ML-r2SCAN predicts that a (001)-oriented Ga₂CN surface in No. 115 has a surface energy of 0.63 J/m².

ML-r²SCAN+U predicts that neutral V_Co in BaSrCoO₃ in No. 45 (Co-rich conditions) has a formation energy of 2.15 eV.